- DySi2PtAu5 (space group No. 139): ML-r2SCAN real part of the dielectric function at 633 nm -2.6